Machine-learning estimates, not calculations

According to estimated HSE06, a beryllium interstitial beside nitrogen in place of one oxygen atom in monoclinic HfO2 (remark: shallow levels aren't counted) has a location of ε(+7/+6) above the valence band edge of 0.33 eV. At the ML-predicted HSE06 level, Ag substituting for Mg paired with a Na atom at an interstitial site in MgO (Fm-3m) shows a binding energy when E_F lies at the valence band's top of -0.23 eV. According to estimated HSE06, Y replacing a W atom beside Ti on the W site in bulk 2H-WS2 has a fixed-charge binding energy (q = -3) of -0.84 eV. At the ML-estimated HSE06 level, gallium on the nitrogen site next to iodine substituting for nitrogen in h-BN (P63/mmc) shows a binding energy of the complex formed via Ga_N(-2) + I_N(0) → Ga_N–I_N(-2) of 1.18 eV. At the ML-predicted HSE06 level, a nearest-neighbor pair of Mg replacing an Al atom and a K atom occupying an Al site in rhombohedral perovskite LaAlO3 (remark: shallow levels aren't counted) shows a +3/+2 thermodynamic level (from VBM) of 0.17 eV. At the surrogate HSE06 level, a Se_N substitution next to interstitial N in wurtzite GaN (remark: shallow levels aren't counted) shows a +1/0 level relative to the VBM of 1.49 eV. At the estimated HSE06 level, Ga at a site normally held by N with the Mg_Al substitutional defect as its nearest neighbour in wurtzite AlN shows a complex binding energy for total charge +1 of 1.73 eV. According to ML-estimated HSE06, O on the Si sublattice immediately neighbouring a single Ta atom replacing Si in SiGe, ordered as zinc blende (the real alloy is random) has a binding energy of the complex formed via O_Si(0) + Ta_Si(0) → O_Si–Ta_Si(0) of 0.85 eV. At the surrogate HSE06 level, S replacing a C atom next to interstitial Na in diamond shows a binding energy (positive if they attract) (S_C(-1) + Na_i(+1) + e⁻ → S_C–Na_i(-1)) of 3.01 eV. According to estimated HSE06, B on Si's site next to Fe on Hf's site in HfSiO4 (I41/amd) has a binding energy (positive if they attract) (between neutral defects) of 0.7 eV. At the ML-estimated HSE06 level, the Cu_i-N_i pair in diamond cubic Si (remark: shallow levels aren't counted) shows a ε(+1/0) measured down from the conduction band edge of 1 eV. According to estimated HSE06, a vacant O site as a nearest neighbour of an extra Mn atom between lattice sites in Hf0.5Zr0.5O2 in hafnia's polar orthorhombic form, with Hf and Zr in alternate (001) planes has a complex binding energy for total charge -3 of 1.08 eV. According to estimated r2SCAN, Zr(i)^+2 in GaP (zinc-blende) has a migration barrier of 1.7 eV. At the ML-predicted HSE06 level, N on the O site next to substitutional O on the Ga sublattice in β-Ga2O3 shows a binding energy of the pair in charge state -2 of 0.98 eV. At the ML-estimated r2SCAN level, As interstitial with charge -1 in Y3Al5O12 (Ia-3d) (garnet) shows a migration barrier of 0.71 eV. According to surrogate r2SCAN, Bi(Ni) diffusing via V(Ni) in NiSi2 (fluorite-type) has a migration energy of 3.4 eV.